Neural-network predictions for known or invented materials (not calculations):

[ML-DFT-r2SCAN] LaPd₅/AlP(110) interface: interfacial energy σ = 0.06 J/m^2
[ML-DFT-r2SCAN] amorphous ZnO-Ga₂O₃-GeO₂ (19 mol% Ga₂O₃ and 15.5 mol% GeO₂, balance ZnO) (remark: a learned potential made the glass): ε(0) = 11.7
[ML-r²SCAN+rVV10] Re₂H₁₉Pd₂C₁₆N₃ (space group No. 183): effective mass of holes = 5.3 m₀
[ML-r²SCAN+rVV10] Ti₃V₂Ge₅Se₅ (space group No. 75): bulk modulus K = 91 GPa
[an ML model of a dielectric-dependent hybrid with spin–orbit coupling] β-(AlₓGa₁₋ₓ)₂O₃ (x = 0.625)/β-(AlₓGa₁₋ₓ)₂O₃ (x = 0.75), strained to β-AlGaO₃ (010) (remark: this method failed a lab check): conduction band step from β-Al₁.₂₅Ga₀.₇₅O₃ to β-Al₁.₅Ga₀.₅O₃ = 0.19 eV
[ML-DFT-HSE06] LiGa₃Te₅ (space group No. 198): predicted band gap E_g = 1.79 eV
[ML-RPBE] Zn₆SnSb (space group No. 225), (111)-oriented surface: DFT-RPBE adsorption energy E_ads of O = 0.40 eV
[ML-RPBE] Mg₄Ti₄V₂CuPd₃ (space group No. 29), (010)-oriented surface: DFT-RPBE adsorption energy E_ads of N = -1.45 eV
[ML-DFT-r2SCAN] W host with Os solute at T = 600 K: grain boundary segregation free energy = -1.23 eV
[ML-r²SCAN+rVV10 with HSE06 band edges] LiCl(110)/Cu(001) interface: φ_Bn = 3.67 eV
[ML-r²SCAN+rVV10 with HSE06 band edges] cubic Cu(111)/TiO₂(110) (P4₂/mnm) (remark: this method failed a lab check): φ_Bn = 0.48 eV
[ML-DFT-r2SCAN] MgAl4SiP6 (space group P-421m), (201) surface: valence band maximum below the vacuum level = 5.66 eV